Surrogate-model predictions

* InTe(111) on Si(110): ML-estimated r²SCAN+rVV10 (remark: this method failed a lab check: work of separation) work of interfacial separation 1.51 J m⁻²